{"formula": "Re9Ga8Si10", "sg": "I4mm", "xc": "ML-r2SCAN meta-GGA", "bulk modulus B0 [GPa]": 227}
{"formula": "ScTiAg4", "sg": "P4/mmm", "xc": "ML-r2SCAN meta-GGA", "bulk modulus B0 [GPa]": 108}